Machine-learning estimates, not calculations

Crystal & Symmetry & System & Functional & Remark & Result \\
\hline
alpha-quartz SiO2 & P3221 & Ge on Si's site next to P on Si's site & ML-estimated DFT-HSE06 & shallow levels aren't counted & transition level above valence band (+1/-1) 5.52 eV \\
HfO2 & Pca21 & Br on O's site next to interstitial vanadium (V, which isn't a vacancy) & surrogate DFT-HSE06 & shallow levels aren't counted & transition level above valence band (-2/-3) 5.62 eV \\
monoclinic zirconium oxide & - & Y_{Zr}–Co_{i} pair & estimated DFT-HSE06 & shallow levels aren't counted & transition level above valence band (+2/+1) 1.4 eV \\
3C-silicon carbide & F-43m, #216 & Pt_{C}–S_{C} pair & ML-DFT-HSE06 & shallow levels aren't counted & transition level above valence band (+1/0) 1.49 eV \\
h-BN & P63/mmc & Lu on B's site next to Mg on B's site & estimated DFT-HSE06 & shallow levels aren't counted & transition level above valence band (+2/+1) 0.27 eV \\
bixbyite yttrium(III) oxide & - & Ba_{Y}–C_{O} pair & ML-DFT-HSE06 & shallow levels aren't counted & transition level above valence band (+5/+3) 2.48 eV \\
ordered Hf0.5Zr0.5O2 & Pc, #7 & Sr_{Hf}–Zn_{Hf} pair, ordered arrangement of the alloy atoms & surrogate DFT-HSE06 & shallow levels aren't counted & transition level above valence band (-2/-4) 1.96 eV \\
diamond cubic silicon & Fd-3m, #227 & Pt_{Si}–Ti_{Si} pair & ML-estimated DFT-HSE06 & shallow levels aren't counted & transition level above valence band (+2/+1) 0.02 eV \\